Estimated by a model fitted to DFT

Within ML-estimated r2SCAN+rVV10, the ScB2(10-11)/ZrSi2(001) interface is found to have a work of separation (WoS) of 2.85 J m⁻².
the MoP(10-11)/Co2B(101) interface was studied in ML-estimated r2SCAN+rVV10, where its work of separation (WoS) equals 3.96 J m⁻².